Estimates, from a fitted model

Columns: ML-estimated lattice constant a [Å]; ML-estimated polycrystalline shear modulus [GPa]; ML-estimated modulus of compression [GPa]
Cs4Ga7Sn2 (No. 166), 7.13 15 24
Rb2Mg2Be3F12 (No. 198), 8.82 27 42
P4/mmm Hg0.57Mn0.38Ba2CuO4.007, 4.393 35 80
TlHgCl3 (No. 221), 5.341 8 23
Cs2LiAlF6 (No. 166), 7.01 17 32
SrYbFeCuO5 (No. 99), 3.736 61 110
NiS1.3Se0.7 (No. 205), 6.126 51 80
Pm-3n Cu4P3Pt3S12, 6.47 27 60
Dy0.94Tb0.06 (No. 194), 4.475 24 41
RbZn2CdB2O6F (No. 163), 5.450 29 70
V0.95Ni0.05Fe0.95Sb (No. 216), 6.067 58 120
AgB(OBr)4 (No. 215), 7.87 6.1 17
AlZnP2 (No. 122), 5.554 50 90
Im-3 MgTi4Cu3O12, 7.38 100 210
KCl0.4Br0.6 (No. 225), 6.39 8 17
La3Ga4.7Al0.3SnO14 (No. 150), 8.33 47 130
EuMn4Sn8 (No. 139), 7.59 36 60
Cd2As3Sr3FO12 (No. 176), 10.03 36 80
B1 CeC, 5.387 44 90
P-421c Rb4SnTe4, 11.28 5.7 12
IrPt3 (No. 136), 4.051 90 290
Mg0.004Os0.096Ru0.06Ir0.84 (No. 225), 5.101 210 340
Tl1.7Cu3.3Ba2Ca3O11 (No. 123), 3.786 56 100
LaPtBK (No. 129), 4.891 16 42